These calculated values have been blurred a little, so none is exact.

With approximate HSE06, the binding energy for neutral defects (> 0 is attractive) for the B(Ga)–Li(i) center in gallium(III) arsenide (GaAs) is about -0.4 eV.
The entry for CdPSe3 on In2Se3-tet (remark: this method failed a lab check: barrier for holes) records the approximate r²SCAN+rVV10 with HSE06 band edges ΔE_v (In2Se3-tet relative to CdPSe3) as about 0.64 eV.
The table lists the approximate HSE06 binding energy for neutral defects (> 0 is attractive) for the Be(Ga)–Zr(Ga) center in beta-gallia (No. 12) as 2.94 eV.
Approximate HSE06 puts the metastable transition level ε(-/2-) measured down from the CBM for the Na(Zn)–H(i) center in zincblende zinc(II) sulfide (No. 216) at about 0.90 eV.
Property: interfacial segregation energy relative to bulk In0.5Ga0.5As; system: substitutional C on the As or P site at the In0.5Ga0.5As/InP(001) heterointerface (areal density 1.43 × 10¹⁴ cm⁻²); approximate r²SCAN value: 0.10 eV.
If you need the migration barrier within the (1 0 0) plane for Li(i) diffusion in monoclinic hafnium dioxide (HfO2) (No. 14, monoclinic, singly positive), approximate HSE06 gives 1.42 eV.
We consider the N(O)–H(i) center in rutile germanium oxide (No. 136), for which the approximate PBE0 metastable transition level ε(2+/+) measured from the VBM is about 0.41 eV.
Estimated per-defect segregation energy for a Σ5(310) grain boundary in Mo with P for its tight atom (approximate r²SCAN (Ansatz, relaxing)): about -2.92 eV.
Within the approximate r²SCAN approximation, the upper-bound migration barrier for 3D percolation for Sb migration by the interstitial mechanism in Ga2O3 (C2/m, β-phase, charge +3) takes the value about 2.28 eV.
Method: approximate HSE06; property: transition level ε(3+/+) measured from the VBM; structure: the Vac(O)–H(i) center in sinoite (disilicon dinitride oxide) (remark: v_O–H_i(+3) is lower with its parts further apart; the atom fills the vacancy); value: -0.45 eV.
The binding energy for (Vac(O)–Vac(O))⁴⁺ from Vac(O)²⁺ + Vac(O)²⁺ (> 0 is attractive) obtained with approximate HSE06 for the Vac(O)–Vac(O) center in quartz (silicon dioxide) (No. 154) (remark: v_O–v_O(+4) may not be converged) is about 0.74 eV.
As for InxAl1−xP (x = 0.375)/Al0.9375Ga0.0625As0.625P0.375, coherently strained to (001)-oriented In0.125Ga0.875P, the ΔE_v (In0.375Al0.625P relative to Al0.9375Ga0.0625As0.625P0.375) with approximate HSE06 + spin-orbit coupling comes out at about -0.07 eV.
For the F(i)–F(i) center in alpha-quartz silicon dioxide (remark: F_i can rearrange into a lower defect), the binding energy for Fermi level in the middle of the gap (> 0 is attractive) at the approximate HSE06 level of theory is -0.60 eV.
For a MgBr2/PtSeS van der Waals heterostructure, approximate r²SCAN+rVV10 with HSE06 band edges gives the ΔE_c (MgBr2 relative to PtSeS) as 2.17 eV.
The approximate HSE06 + spin-orbit coupling value of the ΔE_v (ZnS0.6875Se0.3125 relative to Cd0.3125Mg0.6875S0.4375Se0.5625) for ZnS0.6875Se0.3125/Cd0.3125Mg0.6875S0.4375Se0.5625 on GaAs(001) is about 0.1 eV.
With the approximate PBE0 functional, the transition level ε(2+/0) measured from the VBM for the Ba(Hf)–Y(Hf) center in monoclinic hafnium dioxide (remark: the host may rearrange around Ba_Hf–Y_Hf(+2); Ba_Hf–Y_Hf(0) has rearranged away from the named sites; the host may rearrange around Ba_Hf–Y_Hf(0)) works out to about 0.52 eV.
Property: highest saddle-point energy for solute jumps; system: O-vacancy-assisted migration of O-site S in rhombohedral aluminium oxide (Al2O3) (No. 167, corundum, doubly positive); approximate HSE06 value: 3.0 eV.
Turning to the F(O)–Vac(O) center in rhombohedral lanthanum aluminum oxide (No. 167), the approximate HSE06 binding energy for (F(O)–Vac(O))²⁺ from F(O)⁺ + Vac(O)⁺ (> 0 is attractive) amounts to 0.1 eV.
